Output of a DFT surrogate for real and hypothetical materials.

Formula  Symmetry  Theory  Result
Ca6ScO8  Fm-3m, cubic  ML-r2SCAN  F_vib(298 K) 28 meV atom⁻¹
Pd14AuGa  Amm2, orthorhombic  ML-r2SCAN  ρ0λ along the best axis 9 ×10⁻¹⁶ Ω m²
MgAgRh4Be2  P4/mmm  ML-r2SCAN  universal anisotropic index 0.6
LiCa5GaN3F5  Pnma, orthorhombic  ML-r2SCAN shifted to the HSE06 gap  predicted energy difference ΔE (absorption onset minus band gap) 0.18 eV